{"compound": "Ba₃Be₅Cd₂F₂₀", "space_group": "Ama2", "method": "ML-r²SCAN", "optical dielectric constant calculated with r2SCAN": 2.19}
{"compound": "LaYTi2O7", "space_group": "Fd-3m", "method": "ML-r²SCAN", "high-frequency dielectric constant": 5.48}
{"compound": "BeGaSiAs3", "space_group": "Cc", "method": "ML-HSE", "high-frequency dielectric constant": 9.9}
{"compound": "Mg₂Mn₃O₈", "space_group": "P6₃mc", "method": "ML-r²SCAN+U and HSE06", "high-frequency dielectric constant": 4.99}
{"compound": "RaBeF₄", "space_group": "Pnma", "method": "ML-r²SCAN", "high-frequency dielectric constant": 2.22}
{"compound": "SiBi₈TeSe₃S₁₀", "space_group": "P-3m1", "method": "ML-HSE", "high-frequency dielectric constant": 12.1}
{"compound": "Sr₃Nb₆F₂₀", "space_group": "P-3c1", "method": "ML-r²SCAN and HSE06", "high-frequency dielectric constant": 2.76}
{"compound": "Ba₄Mg₂MoO₉", "space_group": "Cmc2₁", "method": "ML-r²SCAN", "high-frequency dielectric constant": 4.01}
{"compound": "KLi₂MoF₆", "space_group": "C2", "method": "ML-r²SCAN+U and HSE06", "high-frequency dielectric constant": 2.05}
{"compound": "BaCaLa6MgO12", "space_group": "P4212", "method": "ML-HSE", "high-frequency dielectric constant": 3.83}
{"compound": "NaYSe₂", "space_group": "R-3m", "method": "ML-r²SCAN and r²SCAN+rVV10", "high-frequency dielectric constant": 5.41}
{"compound": "InAlSnO₄", "space_group": "C2/m", "method": "ML-r²SCAN", "high-frequency dielectric constant": 4.35}
{"compound": "Al₃NF₁₂", "space_group": "P2₁/c", "method": "ML-r²SCAN", "optical dielectric constant calculated with r2SCAN": 1.94}
{"compound": "GaSiCAs", "space_group": "P3m1", "method": "ML-HSE", "high-frequency dielectric constant": 9.0}
{"compound": "bismuth tantalate", "space_group": "I4₁md", "method": "ML-r²SCAN", "high-frequency dielectric constant": 5.57}
{"compound": "Ga2PbO4", "space_group": "Ama2", "method": "ML-r²SCAN", "high-frequency dielectric constant": 3.87}
{"compound": "NaZn(TeO₄)F", "space_group": "C2/c", "method": "ML-HSE", "high-frequency dielectric constant": 2.95}
{"compound": "Ca₂Ta₃O₈", "space_group": "P6₃", "method": "ML-HSE", "high-frequency dielectric constant": 5.15}
{"compound": "Rb2Co2O3", "space_group": "Pnma", "method": "ML-HSE", "high-frequency dielectric constant": 3.23}
{"compound": "CaSmGa₃O₇", "space_group": "Cmm2", "method": "ML-r²SCAN", "optical dielectric constant calculated with r2SCAN": 3.46}
{"compound": "Ho(HF)(BF₄)₂F", "space_group": "P2₁/m", "method": "ML-HSE", "high-frequency dielectric constant": 1.96}
{"compound": "Li₂NiTi₄O₄(PO₄)₄", "space_group": "P1", "method": "ML-HSE", "high-frequency dielectric constant": 3.48}
{"compound": "Mg₃NbCd₄Ag₃S₁₁", "space_group": "P-1", "method": "ML-r²SCAN and r²SCAN+rVV10", "high-frequency dielectric constant": 6.18}
{"compound": "Na₂Sr₂CaF₈", "space_group": "I4/m", "method": "ML-r²SCAN", "optical dielectric constant calculated with r2SCAN": 2.07}